{"formula": "Rh(111) on a NaCl(100) substrate, lattice match 2", "xc": "ML-r2SCAN+rVV10 with HSE06 band edges", "remark": "this method failed a lab check", "Schottky barrier to the conduction band [eV]": 2.73}
{"formula": "Pt₃Si(101̄) on a Bi₂O₂Se(101) substrate", "xc": "ML-r2SCAN+rVV10 with HSE06 band edges", "remark": "this method failed a lab check", "Schottky barrier to the conduction band [eV]": -0.26}
{"formula": "Ag(100) on a SnSe(100) (Pnma) substrate", "xc": "ML-r2SCAN+rVV10 with HSE06 band edges", "remark": "this method failed a lab check", "Schottky barrier to the conduction band [eV]": 0.23}
{"formula": "Ta₂Ni(110) on a Mg₂Sn(111) substrate", "xc": "ML-r2SCAN+rVV10 with HSE06 band edges", "remark": "this method failed a lab check", "Schottky barrier to the conduction band [eV]": 0.03}
{"formula": "Cu(111) on a SiO₂(101) (P4₁2₁2) substrate", "xc": "ML-r2SCAN+rVV10 with HSE06 band edges", "remark": "this method failed a lab check", "Schottky barrier to the conduction band [eV]": 3.31}
{"formula": "Al(110) on a cubic C(110) substrate", "xc": "ML-r2SCAN+rVV10 with HSE06 band edges", "remark": "this method failed a lab check", "Schottky barrier to the conduction band [eV]": 4.28}
{"formula": "1T'-MoTe₂(001) on a Na₂S(111) substrate", "xc": "ML-r2SCAN+rVV10 with HSE06 band edges", "remark": "this method failed a lab check", "Schottky barrier to the conduction band [eV]": 2.85}
{"formula": "Ti₅Si₃(0001) on a Cu₃AsS₄(010) substrate", "xc": "ML-r2SCAN+rVV10 with HSE06 band edges", "remark": "this method failed a lab check", "Schottky barrier to the conduction band [eV]": 0.44}
{"formula": "Al(110) on a La₂SiO₅(101̄) substrate", "xc": "ML-r2SCAN+rVV10 with HSE06 band edges", "remark": "this method failed a lab check", "Schottky barrier to the conduction band [eV]": 1.88}
{"formula": "Ru(101̄1) on a BAs(110) substrate", "xc": "ML-r2SCAN+rVV10 with HSE06 band edges", "remark": "this method failed a lab check", "Schottky barrier to the conduction band [eV]": 1.22}
{"formula": "YB₁₂(100) on a hexagonal CdSe(0001)A substrate", "xc": "ML-r2SCAN+rVV10 with HSE06 band edges", "remark": "this method failed a lab check", "Schottky barrier to the conduction band [eV]": 0.02}
{"formula": "P63/mmc NiSb(10-10) on P-3m1 BaMg2Bi2(0001)", "xc": "ML-r2SCAN+rVV10 with HSE06 band edges", "remark": "this method failed a lab check", "Schottky barrier to the conduction band [eV]": 0.74}
{"formula": "Im-3m Fe(110) on Fm-3m PbSe(110)", "xc": "ML-r2SCAN+rVV10 with HSE06 band edges", "remark": "this method failed a lab check", "Schottky barrier to the conduction band [eV]": -0.34}
{"formula": "P21/m HfTe3(10-1) on P42/mnm ZnF2(100)", "xc": "ML-r2SCAN+rVV10 with HSE06 band edges", "remark": "this method failed a lab check", "Schottky barrier to the conduction band [eV]": 0.83}
{"formula": "As(0001) on a TeO₃(101̄1) substrate", "xc": "ML-r2SCAN+rVV10 with HSE06 band edges", "remark": "this method failed a lab check", "Schottky barrier to the conduction band [eV]": -0.17}
{"formula": "Ni₂Ge(101) on a NdOBr(001) substrate", "xc": "ML-r2SCAN+rVV10 with HSE06 band edges", "remark": "this method failed a lab check; 4f levels left out", "Schottky barrier to the conduction band [eV]": 1.94}
{"formula": "YB₆(110) on a Ca₂SiO₄(010) substrate", "xc": "ML-r2SCAN+rVV10 with HSE06 band edges", "remark": "this method failed a lab check", "Schottky barrier to the conduction band [eV]": 1.70}
{"formula": "Nb₅B₆(010) on a Si₂N₂O(110) substrate", "xc": "ML-r2SCAN+rVV10 with HSE06 band edges", "remark": "this method failed a lab check", "Schottky barrier to the conduction band [eV]": 3.42}
{"formula": "MgCu₂(111) on a GaAs(111)B substrate", "xc": "ML-r2SCAN+rVV10 with HSE06 band edges", "remark": "this method failed a lab check", "Schottky barrier to the conduction band [eV]": 0.81}
{"formula": "Ti₅Si₄(001) on a hexagonal CdS(101̄0) substrate", "xc": "ML-r2SCAN+rVV10 with HSE06 band edges", "remark": "this method failed a lab check", "Schottky barrier to the conduction band [eV]": 0.16}
{"formula": "P-6m2 MoP(10-10) on Pc Ag2ZnSiS4(010)", "xc": "ML-r2SCAN+rVV10 with HSE06 band edges", "remark": "this method failed a lab check", "Schottky barrier to the conduction band [eV]": 1.46}
{"formula": "Os(101̄1) on a B₄N(010) (Cm) substrate", "xc": "ML-r2SCAN+rVV10 with HSE06 band edges", "remark": "this method failed a lab check", "Schottky barrier to the conduction band [eV]": 2.15}
{"formula": "FeNi₃(100) on a Ba₂ZrO₄(001) substrate", "xc": "ML-r2SCAN+rVV10 with HSE06 band edges", "remark": "this method failed a lab check", "Schottky barrier to the conduction band [eV]": 1.02}
{"formula": "LaMg₂(110) on an AgInTe₂(110) substrate", "xc": "ML-r2SCAN+rVV10 with HSE06 band edges", "remark": "this method failed a lab check", "Schottky barrier to the conduction band [eV]": -0.04}